{"formula": "CrVSi", "sg": "P-62m, no. 189", "xc": "ML-r²SCAN", "optical reflectivity R at 633 nm [%]": 58.1}
{"formula": "CoCr3(PO4)6", "sg": "P1", "xc": "ML-r2SCAN+U", "C66 [GPa]": 50.0}
{"formula": "CaOs2Zn2", "sg": "I4/mmm, no. 139", "xc": "ML-r²SCAN", "cell volume per atom [Å^3/atom]": 17.8}
{"formula": "MgNbCo2", "sg": "P4/mmm, no. 123", "xc": "ML-r²SCAN", "cohesive energy Ec [eV atom⁻¹]": 4.40}
{"formula": "HfCoAu2Al4", "sg": "P4mm, no. 99", "xc": "ML-r²SCAN", "imaginary dielectric function ε2 (interband only) at 1.5 eV": 24.5}
{"formula": "Sc8RuAg2", "sg": "C2/m, no. 12", "xc": "ML-r²SCAN", "density of states at the Fermi energy [per eV per atom]": 0.357}
{"formula": "Sr16Ga7CuRh8N8", "sg": "P-4", "xc": "ML-r²SCAN", "lowest plasmon energy ħω_pl [eV]": 10.2}
{"formula": "LaSc3Nb3Al11Rh3", "sg": "P2/c, no. 13", "xc": "ML-r²SCAN", "cohesive energy Ec [eV atom⁻¹]": 5.02}